Sr₃Ti₄Zn₆O₁₇ (No. 87)
functional: ML-r²SCAN
average electron effective mass: 2.00 mₑ

Rb₂BaNiF₆ (No. 123)
functional: ML-r2SCAN+U
average electron effective mass: 8.6 mₑ

LiNb₂O₅ (No. 2)
functional: ML-r2SCAN+U
average electron effective mass: 2.60 mₑ

NaTe·2H₂O (No. 2)
functional: ML-r2SCAN+rVV10
average electron effective mass: 0.54 mₑ

Cs₂Mg₂Cu₂SiSe₆ (No. 67)
functional: ML-r2SCAN+rVV10
average electron effective mass: 0.51 mₑ

Cs₂MgCl₆ (No. 8)
functional: ML-r2SCAN+rVV10
average electron effective mass: 4.1 mₑ

CsYMgP₂ (No. 156)
functional: ML-r²SCAN
average electron effective mass: 0.52 mₑ

Sr₂Os₃O₈ (No. 166)
functional: ML-r²SCAN
average electron effective mass: 5.5 mₑ

LiTiPdIn (No. 216)
functional: ML-r²SCAN
average electron effective mass: 1.70 mₑ

Cs₇PuMn₂SnCl₂₀ (No. 1)
functional: ML-r2SCAN+U+rVV10
average electron effective mass: 13.5 mₑ

Ca3Ga2N4 (C2/c)
functional: ML-r²SCAN
average electron effective mass: 0.31 mₑ

AuNb(PO4)2 (C2/m)
functional: ML-r²SCAN
average electron effective mass: 1.41 mₑ

CaInN (No. 186)
functional: ML-r²SCAN
average electron effective mass: 0.35 mₑ

C₆H₆N₂O₂S (No. 14)
functional: ML-r2SCAN+rVV10
average electron effective mass: 5.6 mₑ

Rb₂VCuSbAs₆F₅ (No. 1)
functional: ML-r²SCAN
average electron effective mass: 1.80 mₑ

YCuNb₂O₇Br (No. 123)
functional: ML-r²SCAN
average electron effective mass: 1.76 mₑ